Properties predicted by machine learning for real and hypothetical materials:

compound	space group	theory	maximum plasma energy ħω_p [eV]
In7Ir8La16Zn	P321	ML-r2SCAN	1.8
Ga2Mn3Sn4Zn3	Pmma	ML-r2SCAN	4.2
Zn3AgAu12	P4/mmm	ML-r2SCAN	7.7
TiCoF3	Cmcm	ML-r2SCAN	2.5
AlIn5Y6	Cmmm	ML-r2SCAN	3.6
Au7Ca2In	P-4m2	ML-r2SCAN	5.2
AuCa2Sr	P4/mmm	ML-r2SCAN	4.1
Mg2Ir3ZnSi4	P-4m2	ML-r2SCAN	5.2
Zn2AgAs	P4/mmm	ML-r2SCAN	7.4
Ca3Mg4Zn4	Immm	ML-r2SCAN	5.5
As4IrLaMg2	R-3m	ML-r2SCAN	3.3
Ba4Co2H3Mn4P6Sr2	P3m1	ML-r2SCAN	1.2